# Surrogate-model predictions for known or invented materials (not calculations)

| compound | symmetry | method | estimated Eg (with SOC) [eV] |
|---|---|---|---|
| LaSbO4 | P-1 | ML-HSE06 | 4.49 |
| SrAuCa2 | Cmcm | ML-r2SCAN | 0.00 |